Surrogate-model predictions

surrogate HSE06 hybrid DFT gives Al on the Hf site paired with Be on the Hf site (Al_Hf–Be_Hf) in monoclinic HfO₂ (remark: shallow levels aren't counted) an acceptor ionization energy (0/1−) of 1.17 eV.

estimated HSE06 hybrid DFT gives Ag on C's site next to Mg on Si's site in 4H-SiC [P63mc] (remark: shallow levels aren't counted) a transition level ε(1+/0) measured from the VBM of 0.97 eV.